Surrogate-model predictions

Compound & Symmetry & Case & Functional & Remark & Result \\
\hline
ZnSe & - & silver-for-zinc substitution next to a lutetium-for-zinc substitution (Ag(Zn)–Lu(Zn)) & ML-estimated HSE06 hybrid DFT & - & binding energy of the complex (Ag(Zn)^× + Lu(Zn)^• -> (Ag(Zn)–Lu(Zn))^•, energy cost of separating the pair) 0.12 eV \\
hexagonal Ti & P63/mmc & diffusion of the O(Ti)-V(Ti) complex, hcp & ML-r2SCAN meta-GGA & - & migration barrier 1.19 eV \\
alpha-Al2O3 & R-3c & barium-for-aluminum substitution next to a missing oxygen atom (Ba(Al)–V(O)) & estimated HSE06 hybrid DFT & - & binding energy of the complex (neutral defects, energy cost of separating the pair) 5.27 eV \\
rutile GeO2 & - & niobium-for-germanium substitution next to copper at an interstitial site (Nb(Ge)–Cu(i)) & ML-estimated HSE06 hybrid DFT & shallow levels aren't counted & (+3/+2) triple donor level above the valence band 1.34 eV \\
CdTe & - & diffusion of the Zr(Cd)-V(Cd) complex, net charge 0 & ML-HSE06 hybrid DFT & - & migration barrier 1.39 eV \\
cubic Y2O3 & - & iron-for-yttrium substitution next to a titanium-for-yttrium substitution (Fe(Y)–Ti(Y)) & surrogate HSE06 hybrid DFT & - & binding energy of the complex (Fe(Y)^× + Ti(Y)^• -> (Fe(Y)–Ti(Y))^•, energy cost of separating the pair) 0.26 eV \\
GaN & - & magnesium-for-gallium substitution next to an yttrium-for-gallium substitution (Mg(Ga)–Y(Ga)) & surrogate HSE06 hybrid DFT & shallow levels aren't counted & acceptor ionization energy (0/-1) 0.21 eV \\
4H-SiC & - & gold-for-silicon substitution next to a scandium-for-carbon substitution (Au(Si)–Sc(C)) & ML-estimated HSE06 hybrid DFT & - & binding energy of the complex (EF at midgap, energy cost of separating the pair) 2.55 eV \\
beta-Ga2O3 & C2/m & potassium-for-gallium substitution next to nitrogen at an interstitial site (K(Ga)–N(i)) & ML-estimated HSE06 hybrid DFT & shallow levels aren't counted & (+2/+1) double donor level above the valence band 0.72 eV \\
ZnO & - & diffusion of the Se(O)-V(O) complex, net charge 0 & ML-r2SCAN meta-GGA & - & migration barrier 2.76 eV \\
m-HfO2 & - & aluminum-for-hafnium substitution next to a molybdenum-for-hafnium substitution (Al(Hf)–Mo(Hf)) & ML-HSE06 hybrid DFT & - & binding energy of the complex (Al(Hf)′ + Mo(Hf)′ -> (Al(Hf)–Mo(Hf))′′, energy cost of separating the pair) -0.11 eV \\
GaSb & - & silicon-for-gallium substitution next to an yttrium-for-gallium substitution (Si(Ga)–Y(Ga)) & surrogate HSE06 hybrid DFT & - & binding energy of the complex (EF at the CBM, energy cost of separating the pair) 0.08 eV \\